Estimates, from a fitted model

Recall that the ML-estimated volume modulus of NdTm3O6 (neodymium thulium oxide) is 154 GPa.